Machine-learning estimates for materials that may not exist (not simulated directly).

* Pb(001) on MgAl2O4(001) (spinel structure): ML-r²SCAN+rVV10 with HSE06 band edges Schottky barrier height for electrons 3.2 eV
* Y(0001) coating on rutile-type ZnF$_2$(110): ML-r²SCAN+rVV10 with HSE06 band edges Schottky barrier height for electrons 0.7 eV
* Ni(001) coating on fluorite-type SrF$_2$(110): ML-r²SCAN+rVV10 with HSE06 band edges Schottky barrier height for electrons 3.7 eV
* Sn(100) coating on fluorite-type ThO$_2$(110): ML-r²SCAN+rVV10 with HSE06 band edges Schottky barrier height for electrons 2.7 eV
* Cu(111) coating on litharge-type SnO(001): ML-r²SCAN+rVV10 with HSE06 band edges Schottky barrier height for electrons -0.3 eV
* V(110) coating on bixbyite-type Sc$_2$O$_3$(110): ML-r²SCAN+rVV10 with HSE06 band edges Schottky barrier height for electrons 1.3 eV
* CuZn(110) on YF3(001) (β-YF3 structure): ML-r²SCAN+rVV10 with HSE06 band edges Schottky barrier height for electrons 4.3 eV
* Co(0001) on Y2SiO5(001) (X2 oxyorthosilicate structure): ML-r²SCAN+rVV10 with HSE06 band edges Schottky barrier height for electrons 3.2 eV